{"compound": "Si–a-Zr₀.₉Hf₀.₁O₂ interface", "method": "ML-r2SCAN with hybrid band edges", "remark": "a learned potential made the glass; this method failed a lab check", "electron injection barrier [eV]": 1.11}
{"compound": "GaN–a-Ga₀.₇Hf₀.₃O₁.₄₁N₀.₁₆ interface", "method": "ML-r2SCAN with hybrid band edges", "remark": "a learned potential made the glass; this method failed a lab check", "electron injection barrier [eV]": 0.86}